A Na antisite on the Ba site in Sr3Na8BaTe8 (#1) was studied in ML-r2SCAN with HSE06 band edges (remark: further charges may be stable), where its charge-state transition level (0/+1) referenced to the VBM equals 0.26 eV.
The N vacancy in ZnMg2N2 (#156) was studied in ML-HSE06 hybrid DFT (remark: further charges may be stable), where its charge-state transition level (0/+1) referenced to the VBM equals 1.89 eV.
Within ML-r2SCAN+rVV10 with HSE06 band edges, Ge vacancy in Ag2ZnGeTe3S (P-1) (remark: further charges may be stable) is found to have a charge-state transition level (0/+1) referenced to the VBM of 0.30 eV.
A Cd-on-S substitution in Nd10S19 (#86) was studied in ML-r2SCAN with HSE06 band edges (remark: further charges may be stable; 4f levels left out), where its charge-state transition level (0/+1) referenced to the VBM equals 1.02 eV.
Within ML-r2SCAN+rVV10 with HSE06 band edges, a P self-interstitial in TaCs3P8 (#140) (remark: further charges may be stable) is found to have a charge-state transition level (0/+1) referenced to the VBM of 0.71 eV.
A Si-on-Ga substitution in GaZnSe2 (#31) was studied in ML-r2SCAN with HSE06 band edges (remark: further charges may be stable), where its charge-state transition level (0/+1) referenced to the VBM equals 1.58 eV.
Pr on Li's site in NaLi3SiO4 (I41/a) was studied in ML-HSE06 hybrid DFT (remark: further charges may be stable; 4f levels left out), where its charge-state transition level (0/+1) referenced to the VBM equals 5.62 eV.
A F-on-S substitution in SiS2 (silicon disulfide) (#122) was studied in ML-HSE06 hybrid DFT (remark: further charges may be stable), where its charge-state transition level (0/+1) referenced to the VBM equals 2.17 eV.
A K-on-Ba substitution in BaF2 (barium fluoride) (#62) was studied in ML-HSE06 hybrid DFT (remark: further charges may be stable), where its charge-state transition level (0/+1) referenced to the VBM equals 0.47 eV.
Within ML-r2SCAN with HSE06 band edges, a S-on-P substitution in B6P (boron subphosphide) (#166) (remark: further charges may be stable) is found to have a charge-state transition level (0/+1) referenced to the VBM of 2.19 eV.
Within ML-HSE06 hybrid DFT, a Ga-on-Si substitution in Ti3SiO8 (#10) (remark: further charges may be stable) is found to have a charge-state transition level (0/+1) referenced to the VBM of 0.15 eV.
A Ni-on-Rh substitution in RhVO4 (rhodium vanadate) (#63) was studied in ML-HSE06 hybrid DFT (remark: further charges may be stable), where its charge-state transition level (0/+1) referenced to the VBM equals 0.03 eV.
Si on Al's site in InAlSe3 (R3m) was studied in ML-HSE06 hybrid DFT (remark: further charges may be stable), where its charge-state transition level (0/+1) referenced to the VBM equals 1.55 eV.
Within ML-HSE06 hybrid DFT, a Cl-on-O substitution in BaMoO4 (barium molybdate) (#88) (remark: further charges may be stable) is found to have a charge-state transition level (0/+1) referenced to the VBM of 3.62 eV.
A Mn-on-Sc substitution in TiSc2SrO6 (#146) was studied in ML-r2SCAN with HSE06 band edges (remark: further charges may be stable), where its charge-state transition level (0/+1) referenced to the VBM equals 2.74 eV.
Mn on Cr's site in Mn2GaCrS4 (P21/m) was studied in ML-r2SCAN with HSE06 band edges (remark: further charges may be stable), where its charge-state transition level (0/+1) referenced to the VBM equals 0.45 eV.
A Si self-interstitial in ordered Ba0.5Sr1.5Si (#121) was studied in ML-HSE06 hybrid DFT (remark: further charges may be stable), where its charge-state transition level (0/+1) referenced to the VBM equals 0.46 eV.
The O vacancy in cubic double perovskite strontium magnesium tungstate was studied in ML-DD-RSH-CAM (remark: further charges may be stable), where its charge-state transition level (0/+1) referenced to the VBM equals 4.84 eV.
Within ML-HSE06 hybrid DFT, Nb on Hf's site in HfV2O7 (Pa-3) (remark: further charges may be stable) is found to have a charge-state transition level (0/+1) referenced to the VBM of 3.27 eV.
A Te antisite on the Br site in GaZnTeI2Br (#14) was studied in ML-HSE06 hybrid DFT (remark: further charges may be stable), where its charge-state transition level (0/+1) referenced to the VBM equals 0.58 eV.
Within ML-DD-RSH-CAM, a Tl self-interstitial in Tl2Te3 (dithallium tritelluride) (#15) (remark: further charges may be stable) is found to have a charge-state transition level (0/+1) referenced to the VBM of 0.89 eV.
A Ba-on-Cs substitution in ZnCs3I5 (#166) was studied in ML-HSE06 hybrid DFT (remark: further charges may be stable), where its charge-state transition level (0/+1) referenced to the VBM equals 3.23 eV.
Within ML-HSE06 hybrid DFT, Ti on Mg's site in Mg2TiSiP4 (I-4) (remark: further charges may be stable) is found to have a charge-state transition level (0/+1) referenced to the VBM of 1.24 eV.
Within ML-DD-RSH-CAM, a N-on-C substitution in SiC (silicon carbide) (#186) (remark: further charges may be stable) is found to have a charge-state transition level (0/+1) referenced to the VBM of 3.24 eV.
Within ML-HSE06 hybrid DFT, an In antisite on the Cd site in In2CdSiAs4 (#121) (remark: further charges may be stable) is found to have a charge-state transition level (0/+1) referenced to the VBM of 0.96 eV.
Within ML-HSE06 hybrid DFT, a Zr-on-Bi substitution in high-temperature monoclinic bismuth phosphate (remark: further charges may be stable) is found to have a charge-state transition level (0/+1) referenced to the VBM of 3.63 eV.
An O self-interstitial in C20H30Li2N2O12 (#2) was studied in ML-DD-RSH-CAM (remark: further charges may be stable), where its charge-state transition level (0/+1) referenced to the VBM equals 2.12 eV.
H at an interstitial site in Pb2V13Ti2O22 (#147) was studied in ML-r2SCAN with HSE06 band edges (remark: further charges may be stable), where its charge-state transition level (0/+1) referenced to the VBM equals 1.18 eV.
Within ML-r2SCAN+rVV10 with HSE06 band edges, a La-on-Hg substitution in ordered Hg0.75Mg0.25S (#215) (remark: further charges may be stable) is found to have a charge-state transition level (0/+1) referenced to the VBM of 1.35 eV.
Within ML-HSE06 hybrid DFT, the O vacancy in Mo5La36SeO72 (#2) (remark: further charges may be stable) is found to have a charge-state transition level (0/+1) referenced to the VBM of 2.91 eV.
A K self-interstitial in SrKSb (#129) was studied in ML-HSE06 hybrid DFT (remark: further charges may be stable), where its charge-state transition level (0/+1) referenced to the VBM equals 1.94 eV.
Within ML-r2SCAN with HSE06 band edges, As on Ge's site in GeSi3 (P-4m2) (remark: further charges may be stable) is found to have a charge-state transition level (0/+1) referenced to the VBM of 0.90 eV.